Estimates, from a fitted model

Columns: ML-estimated C13 [GPa]; ML-estimated Debye temperature [kelvins]
Mg0.99Mn0.01O2H2 = 8.3, 576
Sr2Mn2Nb2O9 = 83, 448
ErAsS4 = 33.8, 252
La1.62Sr0.38CuO4 = 98, 419
RbLiH4SO6 = 16.8, 312
KLiSeO4 = 19.4, 312
Dy0.08Sm0.92 (space group P6_3/mmc) = 22.3, 164
Be2SiTe4 = 30.7, 239